Estimated by a model fitted to DFT

## cubic ZrMo$_{2}$ (111)/cubic Ir (111) junction
ML-estimated r2SCAN+rVV10 results
separation work: 6.28 J m-2

## tetragonal TaRu (110)/hexagonal MoS$_{2}$ (0001) junction
ML-estimated r2SCAN+rVV10 results
remark: this method failed a lab check: work of separation
separation work: 1.78 J m-2

## Pnnm PtGe2(110) on Pm-3m TmAu(110)
ML-estimated r2SCAN+rVV10 results
separation work: 2.44 J m-2

## I4/mmm ZrAl3(001) on Pm-3m TmIn3(100)
ML-estimated r2SCAN+rVV10 results
separation work: 2.17 J m-2

## trigonal CaZn$_{2}$As$_{2}$ (0001)/orthorhombic Ba$_{2}$ZnBi$_{2}$ (011) junction
ML-estimated r2SCAN+rVV10 results
separation work: 0.76 J m-2

## C2/m TaTe2(20-1) on Pm-3n Nb3Sn(111)
ML-estimated r2SCAN+rVV10 results
separation work: 2.06 J m-2

## orthorhombic Cu$_{2}$GeTe$_{3}$ (121)/hexagonal Na$_{3}$Sb (10-10) junction
ML-estimated r2SCAN+rVV10 results
remark: this method failed a lab check: work of separation
separation work: 0.75 J m-2

## tetragonal Ni$_{2}$B (110)/monoclinic AlNbO$_{4}$ (001) junction
ML-estimated r2SCAN+rVV10 results
remark: this method failed a lab check: work of separation
separation work: 1.25 J m-2